ML estimates

Zn4FeSe5 [R3m, no. 160], at 300 K by ML-r2SCAN+rVV10 → isotopically pure lattice thermal conductivity 13 W/(m K)
NaBaBS3 [P21/c, no. 14], at 300 K by ML-DFT (r2SCAN) → isotopically pure lattice thermal conductivity 0.7 W/(m K)
Mg2OTe [Pmmn, no. 59], at 300 K by ML-DFT (r2SCAN) → isotopically pure lattice thermal conductivity 5 W/(m K)
KMgGaP2 [P3m1, no. 156], temperature: 300 by ML-DFT (r2SCAN) → mean lattice thermal conductivity with one isotope of each element at 300 K by the Boltzmann equation in r2SCAN 5 W/(m K)